Estimated by a model fitted to DFT

{"compound": "P2/c InTaO₄(010) covered by I4/mcm Hf₂Ge(112)", "method": "surrogate r2SCAN+rVV10", "remark": "this method failed a lab check: work of separation", "work of separation [J/m²]": 2.8}
{"compound": "Fm-3m Pd(100) on Fm-3m LuS(100)", "method": "surrogate r2SCAN+rVV10", "work of separation [J/m²]": 3.7}
{"compound": "Fm-3m CrN(100) covered by P-62m TaN(11-20)", "method": "surrogate r2SCAN+rVV10", "remark": "this method failed a lab check: work of separation", "work of separation [J/m²]": 2.8}
{"compound": "I4/mmm Na₂HgO₂(001) covered by Fm-3m ZrN(100)", "method": "surrogate r2SCAN+rVV10", "remark": "this method failed a lab check: work of separation", "work of separation [J/m²]": 2.9}
{"compound": "I-4 ZnIn₂Se₄(100) covered by Fm-3m Pd(110)", "method": "surrogate r2SCAN+rVV10", "remark": "this method failed a lab check: work of separation", "work of separation [J/m²]": 2.2}
{"compound": "I4/m Nb₄N₅(100) covered by I4/mcm Ni₂B(110)", "method": "surrogate r2SCAN+rVV10", "work of separation [J/m²]": 3.8}
{"compound": "R-3m AgScO₂(11-20) covered by P6₃mc CdS(11-20)", "method": "surrogate r2SCAN+rVV10", "work of separation [J/m²]": 0.7}
{"compound": "Pca2₁ HfO₂(110) covered by C2/c Cu₆Sn₅(100)", "method": "surrogate r2SCAN+rVV10", "remark": "this method failed a lab check: work of separation", "work of separation [J/m²]": 0.9}